Surrogate-model predictions

{"compound": "HoTl(110) on top of CaTiO₃(100)", "method": "estimated r²SCAN+rVV10", "remark": "this method failed a lab check: work of separation", "work of separation W_sep [J m-2]": 2.14}
{"compound": "Pm-3m MgAu(111) on P63mc CdS(10-10)", "method": "estimated r²SCAN+rVV10", "remark": "this method failed a lab check: work of separation", "work of separation W_sep [J m-2]": 1.04}
{"compound": "Zr(0001) on top of KPrO₂(0001)", "method": "estimated r²SCAN+rVV10", "remark": "this method failed a lab check: work of separation", "work of separation W_sep [J m-2]": 0.44}
{"compound": "FePd(001) on top of CdZnTe₂(001) [zincblende (100)]", "method": "estimated r²SCAN+rVV10", "remark": "this method failed a lab check: work of separation", "work of separation W_sep [J m-2]": 1.83}
{"compound": "Bi₂O₂S(110) on top of GeSb₂Te₄(0001)", "method": "estimated r²SCAN+rVV10", "work of separation W_sep [J m-2]": 0.29}
{"compound": "Pnma Ca2Ge(100) on P-3m1 CaCd2Sb2(10-11)", "method": "estimated r²SCAN+rVV10", "work of separation W_sep [J m-2]": 1.03}
{"compound": "Tl(0001) on top of Ti₃B₄(001)", "method": "estimated r²SCAN+rVV10", "work of separation W_sep [J m-2]": 1.86}
{"compound": "Pnma NiGe(001) on Fm-3m PrN(100)", "method": "estimated r²SCAN+rVV10", "remark": "this method failed a lab check: work of separation", "work of separation W_sep [J m-2]": 1.45}
{"compound": "ScF₃(110) on top of Ag₂SeO₄(011)", "method": "estimated r²SCAN+rVV10", "work of separation W_sep [J m-2]": 0.87}
{"compound": "CoSi(100) on top of FeNi₃(100)", "method": "estimated r²SCAN+rVV10", "work of separation W_sep [J m-2]": 4.03}
{"compound": "OsAl₂(001) on top of Ca₂Ta₂O₇(100)", "method": "estimated r²SCAN+rVV10", "work of separation W_sep [J m-2]": 1.02}
{"compound": "YCo₅(11-21) on top of Nb₄N₅(100)", "method": "estimated r²SCAN+rVV10", "work of separation W_sep [J m-2]": 2.72}